Crystal; Space group; Method; Remark; Result
Mg2Fe2Ge2C; C2/m; ML-r²SCAN; -; Drude plasma energy (maximum over directions) 4.01 eV
Cs2GeF6; P1; ML-HSE; -; optical birefringence 0.010
Ti4Ga6Sn3SbPd14; P-1; ML-r²SCAN; -; VLT (10 nm film) 22.0 %
IrF4; Fdd2; ML-r²SCAN; -; ω_LO,max 690 cm⁻¹
Ba2ZnO2Te (100) surface; P4/mbm; ML-r²SCAN; -; filled surface-state level above E_v 0.265 eV
SrLaMg2Zn2Bi4; P1; ML-r²SCAN+rVV10 shifted to the HSE06 gap; -; Δn at 589 nm 0.51
C3F3ClN2; P21/c; ML-r²SCAN+rVV10; -; VB1–VB2 splitting 0.001 eV
BaRh3B; Pm-3m; ML-r²SCAN; -; interband ε_2 at 1.5 eV 19.6
BaAg4Te3; Cmcm; ML-r²SCAN+rVV10; -; universal anisotropic index 1.40
Pt3Tl2Se2; I4; ML-r²SCAN; -; cohesive energy with SOC 3.60 eV atom⁻¹
CaB12; Fm-3m; ML-r²SCAN; -; VLT (10 nm film) 43.0 %
ZnSb (001) on top of K2PtCl6 (100); -; ML-r²SCAN+rVV10 with HSE06 band edges; -; CBO (ZnSb − K2PtCl6) 0.10 eV
Mn2Ni5Al; P4/mmm; ML-r²SCAN; -; wavelength of the reflectance dip 517 nm
Ba7SrLi4Sc4Si8; Immm; ML-r²SCAN; -; DOS at the Fermi level 0.125 per eV per atom
Mn3Fe4Mo5Ru2; R3; ML-r²SCAN; -; Pugh's ductility index (B/G) 2.28
Y4Mg12Zn2In11Ga3; P4/mmm; ML-r²SCAN; -; (ρλ)_max (worst transport axis) 35.6 ×10⁻¹⁶ Ω m²
Zr9Nb11H13O18; I-4m2; ML-r²SCAN+rVV10; -; crystal binding energy relative to isolated atoms 6.21 eV atom⁻¹
Sn5Al; I4/mcm; ML-r²SCAN; -; opaque-surface solar absorptance α_sol 20.5 %
YCr2Mg9; P4/mmm; ML-r²SCAN; -; interband ε_2 at 0.75 eV 56
Rb8HfZr3As8; P-3; ML-r²SCAN; -; largest gap in the vibrational density of states (VDOS) 22 cm⁻¹
Ho14MgIn; P4/mmm; ML-r²SCAN; -; hyperbolic bandwidth 0.000 eV
BaYCo10; Pmmm; ML-r²SCAN; -; μ_0M 1.102 T
glassy tin zinc silicon oxide (Zn/(Sn+Zn+Si) = 0.09, Si/(Sn+Zn+Si) = 0.05); -; ML-r²SCAN with HSE06's shift; "a learned potential made the glass; this method failed a lab check"; refractive index n at λ = 633 nm 2.053
Ti2GaGe; P21/m; ML-r²SCAN; -; vibrational contribution to the free energy at 1000 K -332 meV per atom